{"compound": "Y8Lu4Si21", "space_group": "C2/m, No. 12", "method": "ML-r2SCAN meta-GGA", "bare plasma frequency ωpl [eV]": 2.7}
{"compound": "ordered YTiGe0.5Si0.5", "space_group": "P4mm, No. 99", "method": "ML-r2SCAN meta-GGA", "bare plasma frequency ωpl [eV]": 2.4}
{"compound": "Ti8Zn2Co2B6W", "space_group": "C2/c", "method": "ML-r2SCAN meta-GGA", "bare plasma frequency ωpl [eV]": 2.2}
{"compound": "film of WNi4 on Ge(111)", "method": "ML-r2SCAN with HSE06 band edges", "remark": "this method failed a lab check", "n-type Schottky barrier [eV]": 0.6}